Task: estimate the ML model of the study of adsorption in HSE06 (starting from r2SCAN's structures) result for NdAgAs2(101) [P4/nmm].
Answer: hybrid-DFT (HSE06) adsorption energy for *O -0.2 eV